Sr$_{2}$Y$_{2}$O$_{5}$ in No. 12
functional: ML-r2SCAN
polaron binding energy for electrons: 165 meV

Mg$_{2}$YNbO$_{6}$ in No. 14
functional: ML-r2SCAN
polaron binding energy for electrons: 316 meV

YSbO$_{3}$ in No. 14
functional: ML-r2SCAN
polaron binding energy for electrons: 169 meV

K$_{2}$AgAlCl$_{6}$ in No. 225
functional: ML-r2SCAN
polaron binding energy for electrons: 88 meV